According to ML-r2SCAN+rVV10, amorphous Ta₀.₆₉Ba₀.₃₁O₂.₀₃ (remark: a learned potential made the glass) has a density of 7.01 g/cm³. According to ML-r2SCAN+rVV10, amorphous Bi₀.₄₃Ta₀.₄₁La₀.₁₆O₁.₉₁ (remark: a learned potential made the glass) has a density of 8.03 g/cm³.